ML-r²SCAN gives MnNi8 (space group I4/mmm) an estimated band gap of 0.00 eV. ML-r2SCAN+rVV10 gives amorphous Zr86Hf14 oxynitride with 23% N (remark: a learned potential made the glass) a Young's modulus (Y) of 149 GPa.